Estimates for ideal, clean interfaces

{"compound": "Pm-3m Pd3Sn(111) on P63/mmc V2AlC(0001)", "method": "estimated r2SCAN+rVV10", "ideal work of separation [J/m^2]": 4.6}